Surrogate-model predictions

At the surrogate DFT-HSE06 level, the Ge$_\text{B}$–Si$_\text{N}$ complex in hexagonal boron nitride shows an E$_{bind}$ for neutral defects (positive if bound) of 3.28 eV. According to ML-estimated DFT-HSE06, the Li$_\text{Ga}$–Co$_\text{i}$ complex in wurtzite gallium nitride in P6$_{3}$mc (remark: shallow levels aren't counted) has an ε(0/−1) − E$_{v}$ of 2.57 eV.